SiCaON glass (30.3 at.% Si, 9.6 at.% Ca, 39.6 at.% O and 20.4 at.% N) by ML-r²SCAN with HSE06's shift (remark: a learned potential made the glass; this method failed a lab check) -> predicted Tauc gap 5.41 eV
yttrium hafnium silicon lutetium oxide glass (Hf/(Y+Hf+Si+Lu) = 0.27, Si/(Y+Hf+Si+Lu) = 0.17, Lu/(Y+Hf+Si+Lu) = 0.09) by ML-r²SCAN with HSE06's shift (remark: a learned potential made the glass; this method failed a lab check) -> predicted Tauc gap 5.67 eV
amorphous Si43Zn36W17S4 oxide by ML-r²SCAN with HSE06's shift (remark: a learned potential made the glass; this method failed a lab check) -> predicted Tauc gap 4.60 eV
zirconium hafnium strontium oxide glass (Hf/(Zr+Hf+Sr) = 0.31, Sr/(Zr+Hf+Sr) = 0.14) by ML-r²SCAN with HSE06's shift (remark: a learned potential made the glass; this method failed a lab check) -> predicted Tauc gap 5.25 eV